A fitted model's guesses for materials that may not exist (not first-principles results):

Ca3AgSeF5 (P-1)
functional: ML-r2SCAN+rVV10
bulk elastic modulus: 67 GPa

melt-quenched amorphous aluminum tantalum oxide (Ta/(Al+Ta) = 0.19)
functional: ML-r2SCAN+rVV10
remark: a learned potential made the glass
formation energy relative to the pure elements: -3.2 eV atom⁻¹

Zn3Sr3Ra2Ba2O10 (P-1, #2)
functional: ML-r2SCAN
bulk elastic modulus: 85 GPa

Ni7Co5Mn2Ti4Mg10 (Ibam, #72)
functional: ML-r2SCAN
shear modulus: 56 GPa

MgGe2O5 (P-1, #2), N-for-O substitution
functional: ML-HSE06
remark: further charges may be stable
(+/0) CTL above the VBM: 1.7 eV

NbScLaNaO6 (C2/m, #12)
functional: ML-r2SCAN
effective mass of a hole (m*_h): 3.1 m0

MgIr2/SiGe(110) interface
functional: ML-r2SCAN with HSE06 band edges
remark: this method failed a lab check
φ_Bn: 0.7 eV

Ga2SiS (I-42d, #122), Be-for-S substitution
functional: an ML model of the study of a defect (r2SCAN, against HSE06's band edges)
remark: further charges may be stable
E_f(defect) at E_F = (E_V + E_C)/2 for the most favorable chemical potentials: 2.1 eV